Input parameters for La4Gd2Se3O14: ML-estimated bulk modulus = 106 GPa
Cu₃S is described by an ML-estimated compression modulus of 49.6 GPa.
Ir₂N exhibits an ML-estimated volume modulus of 390 GPa.
Datasheet — CoP₁.₈Nb₀.₂
ML-estimated bulk modulus ........ 190 GPa